Estimates from a network trained on simulations for real and hypothetical materials (not simulated directly)

Crystal; Space group; System; Method; Remark; Result
C7H6Cu2I2N2; No. 14; -; ML-HSE; -; estimated band gap 2.34 eV
AgMg(110) on MgO(001) (rock salt structure); -; -; ML-r2SCAN+rVV10; this method failed a lab check; ideal work of separation 0.58 J/m2
LiLa(SeO4)2·H2O; No. 14; -; ML-r2SCAN+U; -; shear modulus 22.3 GPa
Li5V4N8; No. 1; neutral Vac_N defect, N-rich conditions; ML-r²SCAN; -; energy of formation 1.76 eV